Estimates, from a fitted model

For each compound: ML-estimated elastic constant C33 [GPa]; ML-estimated formation enthalpy [eV/atom]
ErSb2PO9: 231, -2.4
FNdSe: 138, -3.2
CoHfHg6: 107, -0.07
P3Zr5: 231, -1.3
CuO3 (P63/mmc): 49.8, -0.16